crystal	symmetry	theory	plasma energy ħω_p [eV]
Hf2Co2Sn	P4/mbm	ML-r²SCAN	2.74
Zr₁₈B	R3̄m	ML-r²SCAN	2.24
H₆Rh₂Sn	C2/m	ML-r²SCAN	3.87
Ca₉La₁₂Ta₄As₂₄Se₁₀	C2/m	ML-r2SCAN+rVV10	2.35
YBi₄Te₂	R3̄m	ML-r²SCAN	2.78
Hf₃Zr₂Ti₅Fe₈Pt₆	Amm2	ML-r²SCAN	2.38
MgRh₂Ge	Cmcm	ML-r²SCAN	4.48
SrPdCu₂	R3̄m	ML-r²SCAN	5.12